Estimates for ideal, clean interfaces

ML-predicted r²SCAN+rVV10 run on Fm-3m holmium monosulfide (100)/I4₁/amd NbBO₄(110) (remark: this method failed a lab check: work of separation) finished: work of separation per unit area = 1.26 J m-2
ML-predicted r²SCAN+rVV10 run on P6₃/mmc samarium(0001)/R-3m LaCuO₂(01-12) (remark: this method failed a lab check: work of separation) finished: work of separation per unit area = 1.65 J m-2
ML-predicted r²SCAN+rVV10 run on Pnma cobalt monoboride (110)/Fm-3m gold(111) finished: work of separation per unit area = 2.62 J m-2
ML-predicted r²SCAN+rVV10 run on Zn(0001) on GaPO4(01−12) (berlinite structure) (remark: this method failed a lab check: a work of adhesion's change between two substrates) finished: interface separation energy = 0.46 J m-2